At the ML-r2SCAN+rVV10 with HSE06 band edges level, Er2O2Se(0001) [P-3m1] deposited on InP(110) [F-43m] (remark: 4f levels left out) shows a valence offset (film less substrate) of 0.0 eV. According to ML-r2SCAN+rVV10 with HSE06 band edges, LuTaO4(010) [P2/c] deposited on BN(0001) [P63/mmc] has a valence offset (film less substrate) of -2.1 eV. According to ML-r2SCAN+rVV10 with HSE06 band edges, TaBO4(110) [I41/amd] deposited on BaZnOS(010) [Cmcm] has a valence offset (film less substrate) of -2.6 eV. At the ML-r2SCAN+rVV10 with HSE06 band edges level, CdCl2(0001) [R-3m] deposited on Ba3Nb2O8(01-12) [R-3m] shows a valence offset (film less substrate) of -1.8 eV. According to ML-r2SCAN+rVV10 with HSE06 band edges, Pnma AlO2H(100) on P21212 As2SO6(001) has a valence offset (film less substrate) of 0.1 eV. According to ML-r2SCAN+rVV10 with HSE06 band edges, YCuO2(11-22) [P63/mmc] deposited on MoSe2(0001) [P63/mmc] has a valence offset (film less substrate) of 0.0 eV. At the ML-r2SCAN+rVV10 with HSE06 band edges level, P3121 GeO2(10-11) on P63/m Si3N4(10-10) shows a valence offset (film less substrate) of -2.1 eV. At the ML-r2SCAN+rVV10 with HSE06 band edges level, ZnTe(110) [F-43m] deposited on GaN(110) [F-43m] shows a valence offset (film less substrate) of 1.4 eV.